Learned estimates of DFT results for possibly hypothetical materials (not calculations).

ML-r2SCAN+rVV10 run on amorphous hafnium zirconium barium oxide (Zr/(Hf+Zr+Ba) = 0.17, Ba/(Hf+Zr+Ba) = 0.1) (remark: a learned potential made the glass) finished: mass per unit volume = 8.25 g/cm³
ML-r2SCAN+rVV10 run on amorphous yttrium silicon oxide (Y0.82Si0.18O1.59) (remark: a learned potential made the glass) finished: mass per unit volume = 4.78 g/cm³
ML-r2SCAN+rVV10 run on amorphous SiAlZrON (14.3 at.% Si, 10.7 at.% Al, 10.7 at.% Zr, 61.1 at.% O and 3.2 at.% N) (remark: a learned potential made the glass) finished: mass per unit volume = 3.51 g/cm³
ML-r2SCAN+rVV10 run on amorphous zirconium niobium titanium oxide (Nb/(Zr+Nb+Ti) = 0.26, Ti/(Zr+Nb+Ti) = 0.15) (remark: a learned potential made the glass) finished: mass per unit volume = 5.09 g/cm³
ML-r2SCAN+rVV10 run on amorphous hafnium phosphorus tantalum oxide (P/(Hf+P+Ta) = 0.25, Ta/(Hf+P+Ta) = 0.15) (remark: a learned potential made the glass) finished: mass per unit volume = 6.99 g/cm³
ML-r2SCAN+rVV10 run on amorphous TiBON (24.4 at.% Ti, 14.3 at.% B, 43.5 at.% O and 17.8 at.% N) (remark: a learned potential made the glass) finished: mass per unit volume = 3.46 g/cm³
ML-r2SCAN+rVV10 run on amorphous indium tantalum germanium oxide (Ta/(In+Ta+Ge) = 0.27, Ge/(In+Ta+Ge) = 0.22) (remark: a learned potential made the glass) finished: mass per unit volume = 6.73 g/cm³
ML-r2SCAN+rVV10 run on amorphous Te-Ga-Sb-Hf (24 at.% Ga, 20 at.% Sb and 13 at.% Hf, balance Te) (remark: a learned potential made the glass) finished: mass per unit volume = 6.34 g/cm³